Values estimated by a neural network for materials that may not exist (not simulated directly).

ML-HSE06 run on K3Cr2I9 (P63/mmc) finished: electronic permittivity = 4.2
ML-r2SCAN run on Ba3Pb6Te2S7 (P-31m) finished: electronic permittivity by r2SCAN = 9
ML-HSE06 run on KLi2RuO3 (C2/c) finished: electronic permittivity = 3.9
ML-r²SCAN and r²SCAN+rVV10 run on AgCMoO3F3 (P-3m1) finished: electronic permittivity = 3.1
ML-HSE06, on the structure from r²SCAN run on Gd2GeO5 (C2/c) finished: electronic permittivity in HSE06 = 3.4
ML-r2SCAN run on Ca4AcBiSb2O12 (P21/c) finished: electronic permittivity = 4.2
ML-HSE06 run on SrNi(PO4)F (P212121) finished: electronic permittivity = 2.9
ML-HSE06 run on Na3POSe3 (Cmc21) finished: electronic permittivity = 3.9
ML-r²SCAN+U run on WTeO6 (C2) finished: electronic permittivity = 4.9
ML-r2SCAN run on Mg4Cu2Hg2S7 (Cmc21) finished: electronic permittivity = 6.0
ML-HSE06 run on Th3Au4Sn4 (I-42m) finished: electronic permittivity = 21
ML-HSE06, on the structure from r²SCAN+U run on FeAlP2O8 (P-1) finished: electronic permittivity = 2.8
ML-HSE06 run on Li9Mo13O24 (C2/m) finished: electronic permittivity = 5.3
ML-r2SCAN run on NaPaO3 (R-3c) finished: electronic permittivity = 4.0
ML-r2SCAN run on LaAsSiS2 (P21) finished: electronic permittivity by r2SCAN = 7.9
ML-r2SCAN run on Ba5Mg2Sc2TiP8 (P1) finished: electronic permittivity by r2SCAN = 8
ML-PBEsol+U run on Ca5Zn7In7AgO20 (R-3m) finished: electronic permittivity = 5.0
ML-HSE06 run on Sr2LaO3 (I4) finished: electronic permittivity = 5.5
ML-r2SCAN run on RhAuO3 (P-1) finished: electronic permittivity by r2SCAN = 12
ML-HSE06 run on Ni4Nb2O9 (P-3c1) finished: electronic permittivity = 4.8
ML-r2SCAN run on NaPtF5 (C2/c) finished: electronic permittivity = 2.6
ML-HSE06 run on NiMnSn2O6 (R-3) finished: electronic permittivity = 4.1
ML-r²SCANh run on KSc(CO3)2 (P-1) finished: electronic permittivity = 2.7
ML-r2SCAN run on Na2PdF6 (C2/c) finished: electronic permittivity = 2.5